formula  theory  remark  predicted Tauc gap [eV]
non-crystalline Si0.65Ti0.35O2  ML-r2SCAN with HSE06's shift  a learned potential made the glass; this method failed a lab check  4.75
non-crystalline silicon boron oxynitride (B/(Si+B) = 0.08, N/(N+O) = 0.45)  ML-r2SCAN with HSE06's shift  a learned potential made the glass; this method failed a lab check  5.14
amorphous Co90Ca10 oxynitride with 93% N  ML-r2SCAN with HSE06's shift  a learned potential made the glass; this method failed a lab check  2.61
non-crystalline Ge0.12Te0.21Se0.67  ML-r2SCAN with HSE06's shift  a learned potential made the glass; this method failed a lab check  1.19
amorphous Mo65B35 oxynitride with 39% N  ML-r2SCAN with HSE06's shift  a learned potential made the glass; this method failed a lab check  3.10
non-crystalline Ge0.25Te0.63Se0.12  ML-r2SCAN with HSE06's shift  a learned potential made the glass; this method failed a lab check  0.68
non-crystalline Ta0.46Lu0.34Si0.2O2.06  ML-r2SCAN with HSE06's shift  a learned potential made the glass; this method failed a lab check  5.00
non-crystalline aluminum silicon boron oxynitride (Si/(Al+Si+B) = 0.19, B/(Al+Si+B) = 0.11, N/(N+O) = 0.11)  ML-r2SCAN with HSE06's shift  a learned potential made the glass; this method failed a lab check  5.67